Machine-learning estimates, not calculations

CdBr2(0001)/ZrSe2(0001) stack by ML-predicted r2SCAN+rVV10 => ideal work of separation 0.24 J/m2
V3B2(110)/ZnGa2O4(110) stack by ML-predicted r2SCAN+rVV10 (remark: this method failed a lab check: work of separation) => ideal work of separation 4.06 J/m2
V8N(100)/PbClF(001) stack by ML-predicted r2SCAN+rVV10 (remark: this method failed a lab check: work of separation) => ideal work of separation 1.62 J/m2
ScB12(111)/Tm(10-10) stack by ML-predicted r2SCAN+rVV10 => ideal work of separation 4.79 J/m2